Estimated by a model fitted to DFT

- tetragonal MgF2(101)/orthorhombic LaCrO3(110): ML-predicted r2SCAN+rVV10 work of separation 1.33 J/m²
- cubic Ti3AlC(100)/rhombohedral LaAlO3(10-14): ML-predicted r2SCAN+rVV10 (remark: this method failed a lab check: work of separation) work of separation 1.8 J/m²
- P4/nmm InBi(102) on Pmmn Cu3Sn(100): ML-predicted r2SCAN+rVV10 work of separation 1.14 J/m²
- cubic TbHg(100)/W(100) (Pm-3n): ML-predicted r2SCAN+rVV10 work of separation 4.22 J/m²